| formula | theory | remark | result |
|---|---|---|---|
| InAs₀.₈₁₂₅P₀.₁₈₇₅/InAs heterostructure, pseudomorphic on CdS₀.₇₅Te₀.₂₅(110) | ML-HSE06 + spin-orbit coupling | this method failed a lab check | ΔE_v (InAs₀.₈₁₂₅P₀.₁₈₇₅ relative to InAs) -0.10 eV |
| In0.625Ga0.375As/Ga0.9375Al0.0625As on InP(110) | ML-HSE06 + spin-orbit coupling | this method failed a lab check | ΔE_v (In₀.₆₂₅Ga₀.₃₇₅As relative to Ga₀.₉₃₇₅Al₀.₀₆₂₅As) -0.04 eV |
| ZnSe/GaAs₀.₅Sb₀.₅ heterostructure, pseudomorphic on In₀.₅Al₀.₅As(001) | ML-HSE06 + spin-orbit coupling | this method failed a lab check | ΔE_v (ZnSe relative to GaAs₀.₅Sb₀.₅) -1.17 eV |
| GaAs₀.₄₃₇₅Sb₀.₅₆₂₅/InP heterostructure, pseudomorphic on Ge(001) | ML-HSE06 + spin-orbit coupling | this method failed a lab check | ΔE_v (GaAs₀.₄₃₇₅Sb₀.₅₆₂₅ relative to InP) 0.98 eV |